README: all listed values are machine-learned estimates of what the stated method would give and should not be cited as calculations or measurements. Some random noise has been added.

With surrogate r2SCAN+rVV10, the relaxed work of separation (impurity left on the energetically preferred surface) for the Au(111)/B-ended aluminium diboride-type TiB2(0001) interface with H at 9.0 atoms per nm² (remark: this method has passed no lab check, and failed one on pairs that react) is about 1.4 J/m2.
For the interfacial work of separation for a film of Ti(0001) on VSi-ended A15-type V3Si(001) with P at 3/4 monolayer coverage at the interface (remark: not checked against measurements), the surrogate r2SCAN value is 2.8 J/m2.
Going by surrogate r2SCAN+rVV10, the work of separation (relaxed separated slabs minus the joined interface, per unit area, with the impurity on its preferred side) for Ru(0001) on Sr-ended orthorhombic perovskite-type SrSnO3(010) with 2.0 atoms of Mn per square nanometre between them (remark: this method failed a lab check: a work of adhesion's change between two substrates) should be 1.79 J/m².
Using surrogate r2SCAN+rVV10, we find that the relaxed interfacial work of separation for Cr(110) on Na2O(111) (antifluorite structure) with an amount of O equivalent to 0.12 ML where the two meet (remark: this method failed a lab check: a work of adhesion's change between two substrates) is about 0.63 J/m2.
The surrogate r2SCAN value of the relaxed adhesion energy (work per area to split the interface, minimized over which surface keeps the impurity) for Pd(111) deposited over O at a dose of 1.0e15 cm^-2 on Pt-ended delafossite-type PtCoO2(0001) (remark: not checked against measurements) is about 2.5 J/m².
Surrogate r2SCAN | Sb(0001) bonded to Ta-ended ε-Fe2N-type Ta2N(10-11) with 0.56 ML of H in between (remark: not checked against measurements) | interfacial work of separation | about 2.09 J/m2
The entry for WSi2(001) (molybdenum disilicide structure) covered first with 0.50 ML of C and then with TiN(001) (remark: not checked against measurements) records the surrogate r2SCAN separation energy per unit area (after relaxation, impurity kept on the side that minimizes the energy) as 0.1 J/m2.
According to surrogate r2SCAN+rVV10, the interfacial work of separation for an interface holding O at 13.1 atoms per nm² between In(101) and Al-ended 211 MAX-type Ti2AlN(0001) (remark: this method has passed no lab check, and failed one on pairs that react) equals about 0.41 J/m2.
Modelling the Ta(110)/rock salt-type TiN(110) stack with 6.8e14 P atoms per square centimetre between the layers (remark: not checked against measurements) with surrogate r2SCAN, one finds that the interfacial work of separation is about 1.56 J/m².
The value we adopt for the surrogate r2SCAN+rVV10 work of separation (relaxed separated slabs minus the joined interface, per unit area, with the impurity on its preferred side) of the Cr(110)-on-matlockite-type LaOBr(001) interface carrying 1.1e15 atoms/cm² of H (remark: this method failed a lab check: a work of adhesion's change between two substrates) is about 0.4 J/m2.
Our surrogate r2SCAN estimate of the relaxed work of separation (impurity left on the energetically preferred surface) for the In(101)/RuSi(110) (caesium chloride structure) interface after the addition of Cr at a coverage of 0.64 ML (remark: not checked against measurements) is 2.37 J/m2.
For the Cd(0001)/scheelite-type BaWO4(001) boundary decorated with Zr at a coverage of 1/4 ML (remark: this method failed a lab check: a work of adhesion's change between two substrates), surrogate r2SCAN+rVV10 gives the work of separation (relaxed, with the impurity staying on whichever surface gives the lower energy) as 0.57 J/m2.
The relaxed separation work for Cr(110)/rock salt-type MgO(110) with 4.0 atoms of B per square nanometre between film and substrate (remark: not checked against measurements), according to surrogate r2SCAN, is 2.5 J/m2.
The relaxed separation work obtained with surrogate r2SCAN for Ga(010)/ζ-Fe2N-type W2C(111) with 7.5 atoms/nm² of F between film and substrate (remark: not checked against measurements) is 0.95 J/m².
For Au(001) bonded to MoO2(010) (tugarinovite structure) with S impurities at 1.2e15 cm⁻² in between (remark: this method has passed no lab check, and failed one on pairs that react), the impurity-modified work of separation expected from surrogate r2SCAN+rVV10 is 0.8 J/m2.
Evaluating the relaxed work of separation for CuAu(101) on rutile-type SnO2(101) with Ti impurities at 9.6e14 cm⁻² trapped beneath the film (remark: this method failed a lab check: a work of adhesion's change between two substrates) with surrogate r2SCAN+rVV10 gives 2.3 J/m2.
The table lists the surrogate r2SCAN+rVV10 film-substrate work of separation (including relaxation, with the impurity remaining on the surface where it is more stable) for TiN(001) deposited over an amount of O equivalent to 1/2 ML on C49-type TiSi2(001) (remark: this method has passed no lab check, and failed one on pairs that react) as about 1.49 J/m².
Property: work of separation (relaxed, with the impurity staying on whichever surface gives the lower energy); system: rhenium diboride-type ReB2(11-20) covered first with 0.82 ML of Si and then with Os(0001) (remark: not checked against measurements); surrogate r2SCAN value: about 3.4 J/m2.
